Sn0.81Si0.1B0.09O1.96 glass / ML-r²SCAN with HSE06's shift (remark: a learned potential made the glass; this method failed a lab check) / predicted Tauc band gap: 2.55 eV
Cs2In4O7 [P-31m] / ML-DFT-r2SCAN (remark: without LO-TO splitting) / highest phonon wavenumber at q = 0 (without LO–TO splitting): 633 cm⁻¹